Estimated by a model fitted to DFT

Within ML-r²SCAN+rVV10, the P6₃/mmc Cr₂AlC (0001)/I4/mmm Sr₄As₂O (001) interface (remark: this method failed a lab check: work of separation) is found to have a work of separation of 1.5 J/m².
the P6/mmm NbB₂ (0001)/P-3m1 SrZn₂P₂ (10-11) interface was studied in ML-r²SCAN+rVV10 (remark: this method failed a lab check: work of separation), where its work of separation equals 2.1 J/m².
Within ML-r²SCAN+rVV10, the Fd-3m LuRh₂ (111)/Pbcn Mo₂C (010) interface is found to have a work of separation of 4.44 J/m².
Within ML-r²SCAN+rVV10, the Pnma Ni₂Si (100)/P4/ncc Sr₃SiO₅ (100) interface (remark: this method failed a lab check: work of separation) is found to have a work of separation of 1.17 J/m².
the Pm-3m YbPd (110)/P-43m Cu₃TaSe₄ (110) interface was studied in ML-r²SCAN+rVV10 (remark: this method failed a lab check: work of separation), where its work of separation equals 1.62 J/m².
Within ML-r²SCAN+rVV10, the Cmcm Ta₃N₅ (001)/P4/nmm LaOF (101) interface is found to have a work of separation of 1.47 J/m².
the P-62m Pd₂Si (10-10)/I4/mcm CoSn₂ (100) interface was studied in ML-r²SCAN+rVV10, where its work of separation equals 2.26 J/m².
Within ML-r²SCAN+rVV10, the I-43d Cu₁₅Si₄ (110)/R-3m LiPb (01-12) interface is found to have a work of separation of 1.84 J/m².
Within ML-r²SCAN+rVV10, the Rh (111)–CuAl2-type W₂B (101) interface (remark: this method has passed no lab check, and failed one on pairs that react) is found to have a work of separation of 5.51 J/m².
I41/a SrMoO4(001) on Fm-3m LiBr(100) was studied in ML-r²SCAN+rVV10, where its work of separation equals 0.73 J/m².
the Pnma Pt₂Ge₃ (100)/Pbam Ru₅Si₃ (010) interface was studied in ML-r²SCAN+rVV10, where its work of separation equals 3.44 J/m².
the Pnma CaSnO₃ (001)/Fm-3m Rb₂Se (110) interface was studied in ML-r²SCAN+rVV10, where its work of separation equals 0.87 J/m².
Within ML-r²SCAN+rVV10, the Pa-3 RuTe₂ (100)/Fm-3m MgO (100) interface is found to have a work of separation of 0.41 J/m².
Within ML-r²SCAN+rVV10, the Fm-3m SnTe (111)/C2/c ZrMo₂O₈ (20-1) interface is found to have a work of separation of 0.44 J/m².
the Pm-3m NbRh₃ (100)/Fm-3m RbI (100) interface was studied in ML-r²SCAN+rVV10 (remark: this method failed a lab check: work of separation), where its work of separation equals 0.84 J/m².
Within ML-r²SCAN+rVV10, P4/mmm FePd(101) on I4/mcm Cr5B3(001) is found to have a work of separation of 4.8 J/m².
the P4₂/nmc Nb₄O₅ (100)/Fm-3m NaCl (110) interface was studied in ML-r²SCAN+rVV10 (remark: this method failed a lab check: work of separation), where its work of separation equals 0.98 J/m².
Cmcm LaRh(111) on Im-3m V(110) was studied in ML-r²SCAN+rVV10, where its work of separation equals 3.25 J/m².
the P6₂22 NbGe₂ (10-10)/Pm-3m TmTl (100) interface was studied in ML-r²SCAN+rVV10, where its work of separation equals 3.1 J/m².
the P4/mmm TaRu (111)/Fm-3m NbN (100) interface was studied in ML-r²SCAN+rVV10, where its work of separation equals 3.18 J/m².
P63/mmc Ru(10-10) on P63/mmc Pt2B(0001) was studied in ML-r²SCAN+rVV10, where its work of separation equals 4.32 J/m².
Within ML-r²SCAN+rVV10, Fm-3m TiC(100) on Pm-3m RuAl(110) is found to have a work of separation of 3.51 J/m².
Within ML-r²SCAN+rVV10, the P6₃mc AlN (0001)B/4H SiC (0001)B interface is found to have a work of separation of 3.47 J/m².
the P-6m2 ZrTe (11-20)/Fd-3m Si (100) interface was studied in ML-r²SCAN+rVV10 (remark: this method failed a lab check: work of separation), where its work of separation equals 2.12 J/m².
Within ML-r²SCAN+rVV10, Fd-3m HfMo2(111) on Pm-3m TmTl(111) is found to have a work of separation of 3.73 J/m².
Within ML-r²SCAN+rVV10, the P6₃/mmc K₃P (10-10)/P6₃/mmc AgCoO₂ (0001) interface is found to have a work of separation of 2.17 J/m².
the P6₃/mmc VP (10-10)/R-3m RbLaO₂ (0001) interface was studied in ML-r²SCAN+rVV10 (remark: this method failed a lab check: work of separation), where its work of separation equals 0.37 J/m².
Within ML-r²SCAN+rVV10, Pnma Na2S5(110) on Pnma LaYO3(100) is found to have a work of separation of 0.75 J/m².
Within ML-r²SCAN+rVV10, the P4/mbm Nb₃B₂ (110)/P6₃/mcm Y₅Si₃ (10-10) interface is found to have a work of separation of 4.11 J/m².
the P4₁2₁2 SiO₂ (001)/Fm-3m YN (100) interface was studied in ML-r²SCAN+rVV10, where its work of separation equals 2.85 J/m².
Within ML-r²SCAN+rVV10, the P6₃/mmc Tm (0001)/P4/mmm TiAlN₂ (001) [rock salt (100)] interface is found to have a work of separation of 2.8 J/m².
Within ML-r²SCAN+rVV10, the Aea2 Si₂CN₄ (100)/Ia-3 In₂O₃ (100) interface is found to have a work of separation of 1.95 J/m².